Estimates, from a fitted model

# ML-estimated band gap E_g [eV]; ML-estimated enthalpy of formation [eV/atom]; ML-estimated thermal conductivity [W/(m K)]; ML-estimated volume per atom [Å³ per atom]
Al(AgSe)3 = 1.65 -0.46 0.294 23.0
K2CuGe4O10 = 3.14 -1.89 2.79 14.46
MnKC5O4 = 3.28 -0.91 3.48 14.04
Fe0.14Mn0.86Al2O4 = 4.37 -3.09 7.9 9.92
monoclinic Cs4Hg0.8Ba0.2Se4HO0.5 [P21/c, No. 14] = 1.75 -1.05 0.337 35.3
KTa3Se0.75Te1.25O12 = 3.93 -2.34 1.59 14.87
rhombohedral CsGdSe2 [R-3m, No. 166] = 3.07 -1.98 1.43 32.8
NaSb0.9Ge0.1 = 0.83 -0.37 0.87 29.8
AuF4H4N = 3.35 -1.05 0.94 10.68
K2Pd3(SnS4)2 = 1.56 -0.72 1.69 24.1
HfNbN3 = 1.58 -1.40 6.8 11.24
Cs2Mg0.05NbZn0.95Se4 = 2.19 -1.18 0.68 33.8
Ag2SeI6 = 1.27 -0.12 0.407 35.1
BaZr0.9Fe0.1O3 = 3.04 -3.53 4.18 14.50
Yb0.2Y1.8O3 = 5.25 -3.96 7.3 14.81
Ag5.6Cu1.4AsSe6 = 0.69 -0.15 0.252 22.0
triclinic Na3.2Li0.8TiO4 [P-1, No. 2] = 4.55 -2.43 1.98 13.00
Ba2Dy2Ho2Se5S3 = 2.36 -2.32 1.44 27.3
NaHf3Cu3Cl20 = 2.38 -1.59 1.06 25.3
antimony sulfochloride = 2.27 -0.62 1.24 25.1
sodium heptafluoroniobate(V) = 5.70 -3.21 1.56 14.39
Cu3NbSe2Te2 = 1.57 -0.46 2.47 24.0
K1.001Ba0.998Ce0.001VS4 = 1.99 -1.51 1.09 27.4
tetragonal Sr0.9Ca0.1HCl [P4/nmm, No. 129] = 4.71 -1.80 1.62 19.63
Sr2GeTe2S2 = 1.49 -1.39 0.87 29.1
KTbGeSe4 = 2.19 -1.29 1.01 28.5
AuYSe1.82S0.18 = 1.70 -1.28 0.92 24.5
Zn0.15Mg2.85Sb2 = 0.85 -0.48 1.50 26.2
Zr0.95Ti0.05Tl2I6 = 1.95 -0.90 0.389 39.2
BaIn2GeS6 = 2.92 -1.08 0.82 24.9
Sn0.9Ge0.1Se = 0.84 -0.43 0.90 26.7
InSnCl = 1.48 -0.64 9.4 28.8